Estimates, from a fitted model

compound | ML-estimated electrical resistivity ρ [μΩ cm]
Na(OsS3)2 260
GdCu3.02Ga8.98 27
HfFe4N2 150
Mo6Ni16Si7 180
Ta3Co2Si3 90
Mn0.8Zn0.2 (P6_3/mmc, #194) 90
La2PbC 140
K0.95Co1.86O0.08Se1.92 230